Machine-learning estimates, not calculations

TiO2(100) (P42/mnm) with a tetragonal AgYTe2(101) overlayer by ML-estimated r2SCAN+rVV10 -> ideal work of separation 0.71 J m-2
monoclinic LaNbO4(110) with a rhombohedral NiCl2(0001) overlayer by ML-estimated r2SCAN+rVV10 -> ideal work of separation 0.36 J m-2
tetragonal FeNi(101) with a cubic LuMg(111) overlayer by ML-estimated r2SCAN+rVV10 -> ideal work of separation 3.04 J m-2
Mg(0001)/Si2N2O(010) interface by ML-estimated r2SCAN+rVV10 (remark: this method failed its lab check) -> ideal work of separation 1.73 J m-2
orthorhombic Ca2SnO4(010) with a tetragonal CuInSe2(101) overlayer by ML-estimated r2SCAN+rVV10 -> ideal work of separation 0.8 J m-2
tetragonal ZnGeAs2(100) with a L12 VRh3(100) overlayer by ML-estimated r2SCAN+rVV10 (remark: this method failed a lab check: work of separation) -> ideal work of separation 3.11 J m-2
hexagonal Cr2AlC(10-10) with a tetragonal W2B(211) overlayer by ML-estimated r2SCAN+rVV10 -> ideal work of separation 3.15 J m-2
cubic PtP2(100) with a NaCl-type ThP(100) overlayer by ML-estimated r2SCAN+rVV10 (remark: this method failed a lab check: work of separation) -> ideal work of separation 2.3 J m-2